Neural-network predictions for real and hypothetical materials (not first-principles results).

| formula | symmetry | functional | result |
|---|---|---|---|
| Ga₃ScAs₄ | Cmmm | ML-DFT-r2SCAN | ρ0λ product 46.7 ×10⁻¹⁶ Ω m² |
| Im-3m Ta(100) on P63mc InN(10-10) | - | ML-r²SCAN+rVV10 | shortest distance across the interface 2.03 Å |
| RhPd6Al | P4/mmm | ML-DFT-r2SCAN | RMS Fermi velocity 3.28 ×10⁵ m/s |
| ErOs₂Mn₂ | I4/mmm | ML-DFT-r2SCAN | spectral reflectance R(λ) at 450 nm 54.1 % |